These calculated values have been blurred a little, so none is exact.

We consider Nb-vacancy-assisted migration of Nb-site Zn in bcc niobium (Im-3m, #229), for which the approximate r2SCAN Q (diffusion) is about 3.25 eV.
Result for Mo migration by the vacancy mechanism in Ru (P63/mmc, hcp, on Ru's site, paired with a vacancy of Ru), approximate r2SCAN level, Q (diffusion): 5.25 eV.
Going by approximate r2SCAN, the Q (diffusion) for Co-vacancy-assisted migration of Co-site vanadium in hcp cobalt (P6_3/mmc, #194) should be 3.06 eV.
The approximate r2SCAN result for the Q (diffusion) of Ru-vacancy-assisted migration of Ru-site Co in hcp ruthenium (P6_3/mmc, #194) is 4.9 eV.
At the approximate r2SCAN level, the Q (diffusion) for Cu-vacancy-assisted migration of Cu-site Ag in fcc copper (Fm-3m, #225) is about 1.78 eV.
For a system consisting of Cu-vacancy-assisted migration of Cu-site Ge in fcc copper (Fm-3m, #225), the approximate r2SCAN Q (diffusion) is about 1.95 eV.
System: Nb-vacancy-assisted migration of Nb-site Si in bcc niobium (Im-3m, #229); functional: approximate r2SCAN; Q (diffusion): 3.50 eV.
Modelling Ag-vacancy-assisted migration of Ag-site Sn in fcc silver (Fm-3m, #225) with approximate r2SCAN, one finds that the Q (diffusion) is about 1.55 eV.
We consider Nb-vacancy-assisted migration of Nb-site Ti in bcc niobium (Im-3m, #229), for which the approximate r2SCAN Q (diffusion) is about 3.31 eV.
Based on approximate r2SCAN, the Q (diffusion) for Al-vacancy-assisted migration of Al-site Ge in fcc aluminum (Fm-3m, #225) is estimated at 1.04 eV.
In the case of Cu migration by the vacancy mechanism in Ti (P63/mmc, hcp, on Ti's site, paired with a vacancy of Ti), the Q (diffusion) from approximate r2SCAN is about 3.58 eV.
For a system consisting of Ru-vacancy-assisted migration of Ru-site Mg in hcp ruthenium (P6_3/mmc, #194), the approximate r2SCAN Q (diffusion) is about 4.6 eV.
[approximate r2SCAN] The Q (diffusion) for Ti-vacancy-assisted migration of Ti-site Cu in hcp titanium (P6_3/mmc, #194) is 3.01 eV.
The entry for Rh-vacancy-assisted migration of Rh-site W in fcc rhodium (Fm-3m, #225) records the approximate r2SCAN Q (diffusion) as 4.50 eV.
